The (010) surface of Li3Cr3Cu10Pt11O30 (P-1) was studied in ML-DFT-r2SCAN, where its IP equals 4.93 eV.